formula & symmetry & system & theory & remark & transition level above valence band (+1/0) [eV] \\
\hline
BGa7P8 & #216 & native P interstitial & ML-HSE06 & further charges may be stable & 0.73 \\
YWN3 & #15 & N vacancy & ML-DD-RSH-CAM & further charges may be stable & 2.92 \\
CdZnMnTe3 & Imm2 & Mn on Zn's site & ML-HSE06 & further charges may be stable & 0.01 \\
lead selenite (PbSeO3) & #11 & F substitutional on O & ML-r²SCAN with HSE06 band edges & further charges may be stable & 2.34 \\
beryllium telluride (BeTe) & #186 & Al substitutional on Be & ML-r²SCAN with HSE06 band edges & further charges may be stable & 2.37 \\
ZnSi2O5 & Cmcm & O vacancy & ML-DD-RSH-CAM & further charges may be stable & 4.91 \\
SrTeSe2 & Pm & F on Se's site & ML-HSE06 & further charges may be stable & 0.77 \\
InAlP2 & #92 & P vacancy & ML-HSE06 & further charges may be stable & 1.43 \\
Y3Cu3Sb4 & #220 & Zr substitutional on Y & ML-DD-RSH-CAM & further charges may be stable & 0.54 \\
MgCd4S5 & #160 & Sm substitutional on Cd & ML-DD-RSH-CAM & further charges may be stable; 4f levels left out & 3.01 \\
LiFeTe2 & #7 & Te-on-Fe antisite & ML-r²SCAN+rVV10 with HSE06 band edges & further charges may be stable & 0.53 \\
strontium telluride (SrTe) & #186 & Sr-on-Te antisite & ML-HSE06 & further charges may be stable & 2.39 \\